Learned estimates of DFT results for possibly hypothetical materials (not simulated directly).

Task: estimate the ML-HSE06 result for amorphous Si56Sc32Al12 oxynitride with 37% N (remark: a learned potential made the glass).
Answer: estimated electronic band gap taking tail states into account 4.17 eV

Task: estimate the ML-r²SCAN+rVV10 with HSE06 band edges result for a BaTe (100)/Zn2PN3 (100) junction.
Answer: VBM of BaTe relative to Zn2PN3 0.94 eV

Q: What does ML-r2SCAN give for a-ZrO2 with a crystalline Os3Ru overlayer (remark: a learned potential made the glass; this method failed a lab check)?
A: The gate electrode EWF is 4.58 eV.

Q: What does ML-r²SCAN, without spin-orbit coupling, over all directions give for monoclinic KCoCrSe3 (#11)?
A: The electron band mass is 3.2 m0.